# Values estimated by a neural network for real and hypothetical materials (not first-principles results)

Calculations on LiO4SiTm (Pnma) with ML-r2SCAN, quasi-harmonic to first order yield a r²SCAN orientation-averaged coefficient of linear thermal expansion at 300 K of 11.0 ppm/K.
Calculations on Cu3Mg2Zn (P6_3/mmc) with ML-r2SCAN, quasi-harmonic to first order yield a r²SCAN orientation-averaged coefficient of linear thermal expansion at 300 K of 16.6 ppm/K.
Calculations on Al6ORu6Sm4 (Im-3m) with ML-r2SCAN, quasi-harmonic to first order yield a r²SCAN orientation-averaged coefficient of linear thermal expansion at 300 K of 8.9 ppm/K.
With ML-r2SCAN+rVV10, we obtain for Hf3Te2 (I4/mmm) an orientation-averaged linear expansion coefficient α(300 K) of 10.1 ppm/K.
Calculations on NbO4Y (P2/c) with ML-r2SCAN, quasi-harmonic to first order yield a r²SCAN orientation-averaged coefficient of linear thermal expansion at 300 K of 7.9 ppm/K.
Calculations on MgS3Sc2 (Immm) with ML-r2SCAN, quasi-harmonic to first order yield a r²SCAN orientation-averaged coefficient of linear thermal expansion at 300 K of 13.3 ppm/K.
Calculations on CGaTa2 (P6_3/mmc) with ML-DFT-r2SCAN yield an orientation-averaged linear expansion coefficient α(300 K) of 6.6 ppm/K.
Calculations on SbSeZr (Pnma) with ML-r2SCAN+rVV10 yield an orientation-averaged linear expansion coefficient α(300 K) of 11.1 ppm/K.
With ML-DFT-r2SCAN, we obtain for Sr6Sc2AlGaO12 (Cm) an orientation-averaged linear expansion coefficient α(300 K) of 10.4 ppm/K.
Calculations on As2O8Ra3 (R-3m) with ML-r2SCAN, quasi-harmonic to first order yield a r²SCAN orientation-averaged coefficient of linear thermal expansion at 300 K of 15.5 ppm/K.
Calculations on Au3Ba2GaZn4 (Pmma) with ML-r2SCAN, quasi-harmonic to first order yield a r²SCAN orientation-averaged coefficient of linear thermal expansion at 300 K of 19.0 ppm/K.
With ML-r2SCAN+rVV10, we obtain for CoMnTe (Cmcm) an orientation-averaged linear expansion coefficient α(300 K) of 17.4 ppm/K.
Calculations on Fe5NiO8 (R-3m) with ML-DFT-r2SCAN yield an orientation-averaged linear expansion coefficient α(300 K) of 7.0 ppm/K.
Calculations on AlBi2O (Cmcm) with ML-r2SCAN, quasi-harmonic to first order yield a r²SCAN orientation-averaged coefficient of linear thermal expansion at 300 K of 15.9 ppm/K.
With ML-r2SCAN, quasi-harmonic to first order, we obtain for BiMgO4 (P2_1/c) a r²SCAN orientation-averaged coefficient of linear thermal expansion at 300 K of 7.2 ppm/K.
Calculations on InPtZn2 (P6_3/mmc) with ML-DFT-r2SCAN yield an orientation-averaged linear expansion coefficient α(300 K) of 14.7 ppm/K.
With ML-DFT-r2SCAN, we obtain for Na8TaNb7O24 (R3) an orientation-averaged linear expansion coefficient α(300 K) of 13.0 ppm/K.
With ML-r2SCAN, quasi-harmonic to first order, we obtain for B6Co20Mn3 (Fm-3m) a r²SCAN orientation-averaged coefficient of linear thermal expansion at 300 K of 12.3 ppm/K.
With ML-r2SCAN, quasi-harmonic to first order, we obtain for Ge5Ti2 (P-1) a r²SCAN orientation-averaged coefficient of linear thermal expansion at 300 K of 11.9 ppm/K.
With ML-DFT-r2SCAN, we obtain for GeS3Si (P2_1) an orientation-averaged linear expansion coefficient α(300 K) of 15.0 ppm/K.
Calculations on NdOPZn (P4/nmm) with ML-r2SCAN, quasi-harmonic to first order yield a r²SCAN orientation-averaged coefficient of linear thermal expansion at 300 K of 11.5 ppm/K.
With ML-r2SCAN+rVV10, we obtain for MgSb2Te4 (R-3m) an orientation-averaged linear expansion coefficient α(300 K) of 15.9 ppm/K.
With ML-r2SCAN, quasi-harmonic to first order, we obtain for Au13ErMnY4 (Im-3m) a r²SCAN orientation-averaged coefficient of linear thermal expansion at 300 K of 15.6 ppm/K.
Calculations on Al3Pd (Pnma) with ML-r2SCAN, quasi-harmonic to first order yield a r²SCAN orientation-averaged coefficient of linear thermal expansion at 300 K of 12.1 ppm/K.
With ML-DFT-r2SCAN, we obtain for Ir8PdSc10Zn (P-31m) an orientation-averaged linear expansion coefficient α(300 K) of 8.9 ppm/K.
With ML-r2SCAN, quasi-harmonic to first order, we obtain for Au4HfMg3 (P4/mmm) a r²SCAN orientation-averaged coefficient of linear thermal expansion at 300 K of 16.2 ppm/K.
With ML-r2SCAN, quasi-harmonic to first order, we obtain for In7Nb4Ni4 (I4/mmm) a r²SCAN orientation-averaged coefficient of linear thermal expansion at 300 K of 11.8 ppm/K.
With ML-DFT-r2SCAN, we obtain for BaPd3Sn (I4mm) an orientation-averaged linear expansion coefficient α(300 K) of 14.0 ppm/K.
Calculations on SSc5Se4Zr (P6_3/mmc) with ML-DFT-r2SCAN yield an orientation-averaged linear expansion coefficient α(300 K) of 11.7 ppm/K.
Calculations on CrPt5 (Cmmm) with ML-r2SCAN, quasi-harmonic to first order yield a r²SCAN orientation-averaged coefficient of linear thermal expansion at 300 K of 9.5 ppm/K.
Calculations on Hf5Sn3 (P6_3/mcm) with ML-r2SCAN+rVV10, quasi-harmonic to first order yield a r²SCAN orientation-averaged coefficient of linear thermal expansion at 300 K of 7.9 ppm/K.
Calculations on InMo3O7 (R3m) with ML-r2SCAN, quasi-harmonic to first order yield a r²SCAN orientation-averaged coefficient of linear thermal expansion at 300 K of 4.5 ppm/K.